Crystal, Space group, Method, Resistivity ρ at 300 K [uOhm cm]
W₂Ta₁₄ScMg₇Hf₁₄C₁₇, P4/mmm, ML-r²SCAN, 34
Gd₂V₄Si₃Rh₂, P6₃, ML-GGA-PBEsol, 104